Within ML-r²SCAN+rVV10, tetragonal CuZnMnSnSe4 (space group I-4) (remark: without LO-TO splitting) is found to have a highest zone-center phonon of 221 cm⁻¹.

orthorhombic Ba2LaO3 (space group Immm) was studied in ML-r2SCAN (remark: without LO-TO splitting), where its highest zone-center phonon equals 341 cm⁻¹.